Task: estimate the ML-r²SCAN shifted to the HSE06 gap result for K3PoF7 (P21/c, No. 14).
Answer: static electronic birefringence 0.0107

Task: estimate the ML-r²SCAN+U shifted to the HSE06 gap result for CeAs3O9 (Cc, No. 9).
Answer: static electronic birefringence 0.0271

Task: estimate the ML-r²SCAN+U shifted to the HSE06 gap result for barium uranium chloride (BaUCl6) (R-3, No. 148).
Answer: static electronic birefringence 0.0091

Q: What does ML-r²SCAN shifted to the HSE06 gap give for AgGaGeS4 (I-4, No. 82)?
A: The static electronic birefringence is 0.032.

Task: estimate the ML-r²SCAN shifted to the HSE06 gap result for tin lutetium copper sulfide (SnLuCuS3) (Cmcm, No. 63).
Answer: static electronic birefringence 0.107

Q: What does ML-r²SCAN+rVV10 shifted to the HSE06 gap give for N13H10Br2O3S (P-1)?
A: The static electronic birefringence is 0.40.

Task: estimate the ML-r²SCAN+rVV10 shifted to the HSE06 gap result for sodium rubidium lead chloride (NaRbPb2Cl6) (R3, No. 146).
Answer: static electronic birefringence 0.0198

Q: What does ML-r²SCAN+rVV10 shifted to the HSE06 gap give for Ba16U3Sb10Se6Br8 (Fdd2)?
A: The static electronic birefringence is 0.234.

Task: estimate the ML-r²SCAN+rVV10 shifted to the HSE06 gap result for Mg5Se4Te (Immm, No. 71).
Answer: static electronic birefringence 0.0047

Task: estimate the ML-r²SCAN+U shifted to the HSE06 gap result for NiCo3(P2O7)2 (P21/c, No. 14).
Answer: static electronic birefringence 0.0211

Q: What does ML-r²SCAN+U shifted to the HSE06 gap give for Ti5Mn6Fe3Bi7O37 (Cm, No. 8)?
A: The static electronic birefringence is 0.070.

Task: estimate the ML-r²SCAN+U shifted to the HSE06 gap result for AgMn(PO4)2 (P21/c, No. 14).
Answer: static electronic birefringence 0.31